Machine-learning estimates, not calculations

Formula, Theory, Remark, Work of separation [J/m²]
film of fluorite-type NiSi2(111) on tetragonal BaO2(001), estimated r2SCAN+rVV10, this method failed a lab check: work of separation, 2.18
film of cubic TaC(100) on cubic In2O3(100), estimated r2SCAN+rVV10, this method failed a lab check: work of separation, 1.54
film of monoclinic HfSe3(001) on rhombohedral Cs2O(0001), estimated r2SCAN+rVV10, -, 0.54
film of ZrSi2-type HfGe2(001) on TaN(10-11) [P-6m2], estimated r2SCAN+rVV10, -, 3.45
Fd-3m SrPd2(111) on P63/mmc Pm(0001), estimated r2SCAN+rVV10, -, 2.08
film of cubic Lu2Ti2O7(110) on rhombohedral BaGeF6(01-12), estimated r2SCAN+rVV10, -, 0.76
Zn(0001) on SiO2(0001) (quartz structure), estimated r2SCAN+rVV10, this method failed a lab check: a work of adhesion's change between two substrates, 0.21
P-3m1 MgCl2(0001) on R-3m Ba3Nb2O8(0001), estimated r2SCAN+rVV10, -, 0.24
film of fcc Au(111) on monoclinic Ir4Si5(001), estimated r2SCAN+rVV10, -, 2.39
film of monoclinic Y2Si2O7(110) on rhombohedral NdAlO3(01-12), estimated r2SCAN+rVV10, -, 2.03
film of cubic LaMg2(111) on L21 Co2FeAl(111), estimated r2SCAN+rVV10, -, 3.13
Pm-3m NdZn(100) on R32 Ni3Se2(10-11), estimated r2SCAN+rVV10, -, 2.62
film of chalcopyrite AgAlTe2(101) on cubic TbNiSb(110), estimated r2SCAN+rVV10, -, 1.09
film of bcc Ra(110) on B2 HoRh(100), estimated r2SCAN+rVV10, -, 2.08
Pm-3m SmRh(100) on P3121 GeO2(01-11), estimated r2SCAN+rVV10, this method failed a lab check: work of separation, 3.68
film of orthorhombic Ru5Si3(010) on tetragonal Sr3Ti2O7(001), estimated r2SCAN+rVV10, this method failed a lab check: work of separation, 1.82
film of tetragonal WSi2(101) on tetragonal Ni3P(110), estimated r2SCAN+rVV10, -, 3.29
P63/mmc Zr(0001) on P6/mmm VB2(10-11), estimated r2SCAN+rVV10, -, 4.62
film of cubic BAs(110) on orthorhombic Sr2PdO3(001), estimated r2SCAN+rVV10, -, 0.5
Pm-3n Nb3Au(100) on P63/mmc LiO(0001), estimated r2SCAN+rVV10, this method failed a lab check: work of separation, 7.11
P-3m1 NiTe2(0001) on Pmmn Cu3Al(100), estimated r2SCAN+rVV10, -, 1.31
P4/nmm BaHI(001) on P3121 BiPO4(10-10), estimated r2SCAN+rVV10, -, 0.29
I4/mcm W5Si3(100) on I4/mcm Mo5Si3(100), estimated r2SCAN+rVV10, -, 5.8
film of cubic TaC(100) on rhombohedral TlSbTe2(0001), estimated r2SCAN+rVV10, this method failed a lab check: work of separation, 0.49
film of cubic RbH(100) on cubic CaS(100), estimated r2SCAN+rVV10, -, 0.58
Fm-3m DyH2(111) on P42/mnm IrO2(110), estimated r2SCAN+rVV10, -, 4.11
film of CdSb-type ZnAs(010) on rhombohedral Ba3As2O8(01-12), estimated r2SCAN+rVV10, -, 0.73
film of cubic ZrIr3(111) on cubic Ba2MgWO6(111), estimated r2SCAN+rVV10, this method failed a lab check: work of separation, 1.8
film of L12 NbRh3(100) on cubic Ar(100), estimated r2SCAN+rVV10, this method failed a lab check: work of separation, 0.21
film of hexagonal Pd2Si(0001) on tetragonal Bi2O2Se(112), estimated r2SCAN+rVV10, this method failed a lab check: work of separation, 1.17
film of hexagonal CuS(0001) on hexagonal Ru(0001), estimated r2SCAN+rVV10, -, 2.53
film of orthorhombic Fe3Al2Si4(021) on trigonal ZrTe2(0001), estimated r2SCAN+rVV10, -, 0.84